C5H10N7LiO2 in P-1, (010) surface by ML-r2SCAN+rVV10 → filled surface-state position with respect to the VB maximum 0.157 eV
monoclinic SnMgSiO₅ (1 0 2̄) in C2/c, monoclinic by ML-DFT (r2SCAN) → filled surface-state position with respect to the VB maximum 1.09 eV
hexagonal Tb₃WO₉B (112̄0) in P6₃, hexagonal by ML-DFT (r2SCAN) → filled surface-state position with respect to the VB maximum 0.235 eV
orthorhombic hafnium oxide HfO₂ (0 1 0) in Pbcn, orthorhombic by ML-DFT (r2SCAN) → filled surface-state position with respect to the VB maximum 0.396 eV
trigonal Al₈YLa₇Te₈O₄₈ (0001) in P312, trigonal by ML-DFT (r2SCAN) → filled surface-state position with respect to the VB maximum 0.372 eV
monoclinic strontium gold fluoride SrAu₂F₈ (0 0 1) in P2₁/c, monoclinic by ML-DFT (r2SCAN) → filled surface-state position with respect to the VB maximum 0.504 eV
Al2TiO5 in Cmcm, (110) surface by ML-DFT (r2SCAN) → filled surface-state position with respect to the VB maximum 0.173 eV
monoclinic CrSi₃O₉ (1 0 0) in P2₁/c, monoclinic by ML-DFT (r2SCAN) → filled surface-state position with respect to the VB maximum 0.378 eV
rhombohedral HfLaSbO₆ (101̄1) in R3̄m, rhombohedral by ML-r2SCAN+U → filled surface-state position with respect to the VB maximum 0.460 eV
triclinic calcium cobalt molybdenum oxide Ca₂CoMoO₆ (1 0 1̄) in P1̄, triclinic by ML-r2SCAN+U → filled surface-state position with respect to the VB maximum 0.188 eV
scheelite NbNdO₄ (1 0 1) by ML-DFT (r2SCAN) → filled surface-state position with respect to the VB maximum 0.203 eV
cubic BiSr₂SbO₆ (1 1 0) in Fm3̄m, cubic by ML-DFT (r2SCAN) → filled surface-state position with respect to the VB maximum 0.167 eV
orthorhombic Al₆Mg₂BaGe₃Te₉ (1 0 0) in Pnma, orthorhombic by ML-r2SCAN+rVV10 → filled surface-state position with respect to the VB maximum 0.206 eV
tetragonal GeO₂ (1 1 0) in P4₂/mnm, tetragonal by ML-DFT (r2SCAN) → filled surface-state position with respect to the VB maximum 0.420 eV
rhombohedral Ti₃GeO₃ (101̄1) in R3̄, rhombohedral by ML-DFT (r2SCAN) → filled surface-state position with respect to the VB maximum 0.170 eV
monoclinic tantalum vanadium oxide TaVO₄ (0 1 0) in C2/m, monoclinic by ML-r2SCAN+U → filled surface-state position with respect to the VB maximum 0.191 eV
rhombohedral calcium titanium vanadium oxide CaTiV₂O₆ (101̄4) in R3, rhombohedral by ML-r2SCAN+U → filled surface-state position with respect to the VB maximum 0.261 eV
monoclinic Cd₂Si₂AsSb₃ (1 0 0) in C2, monoclinic by ML-DFT (r2SCAN) → filled surface-state position with respect to the VB maximum 0.147 eV
LaOH in P63/mmc, (10-11) surface by ML-DFT (r2SCAN) → filled surface-state position with respect to the VB maximum 0.153 eV
monoclinic strontium bismuth sulfide Sr₂Bi₂S₅ (0 1 1) in P2₁/c, monoclinic by ML-r2SCAN+rVV10 → filled surface-state position with respect to the VB maximum 0.301 eV
orthorhombic AlBa₃S₄Br (1 0 0) in Pnma, orthorhombic by ML-r2SCAN+rVV10 → filled surface-state position with respect to the VB maximum 0.482 eV
cubic strontium bismuth phosphide Sr₃BiP₃ (2 1 0) in P2₁3, cubic by ML-r2SCAN+rVV10 → filled surface-state position with respect to the VB maximum 0.374 eV
Na3YF6 in P21/c, (010) surface by ML-DFT (r2SCAN) → filled surface-state position with respect to the VB maximum 0.462 eV
monoclinic Mg₂Sr₅N₉Cl₁₁ (1 1 1̄) in C2, monoclinic by ML-DFT (r2SCAN) → filled surface-state position with respect to the VB maximum 0.394 eV
cubic ZrOSe (2 1 0) in P2₁3, cubic by ML-DFT (r2SCAN) → filled surface-state position with respect to the VB maximum 0.292 eV
RbNa2PdF5 in P4/mbm, (100) surface by ML-DFT (r2SCAN) → filled surface-state position with respect to the VB maximum 0.164 eV
tetragonal CoAg₂Sr₂O₂S₂ (1 0 3) in I4/mmm, tetragonal by ML-DFT (r2SCAN) → filled surface-state position with respect to the VB maximum 0.395 eV
orthorhombic strontium neptunium sulfide Sr₂NpS₄ (1 1 1) in Pbam, orthorhombic by ML-DFT (r2SCAN) → filled surface-state position with respect to the VB maximum 0.328 eV
monoclinic calcium vanadium nitride Ca₂VN₃ (0 0 1) in C2/c, monoclinic by ML-DFT (r2SCAN) → filled surface-state position with respect to the VB maximum 0.170 eV
tetragonal rubidium calcium fluoride Rb₂CaF₄ (1 1 6) in I4/mmm, tetragonal by ML-DFT (r2SCAN) → filled surface-state position with respect to the VB maximum 0.432 eV
SrFeF4 in Cmc21, (010) surface by ML-r2SCAN+U → filled surface-state position with respect to the VB maximum 0.244 eV
cubic magnesium bismuth sulfide MgBi₂S₄ (1 1 1) in Fd3̄m, cubic by ML-DFT (r2SCAN) → filled surface-state position with respect to the VB maximum 0.420 eV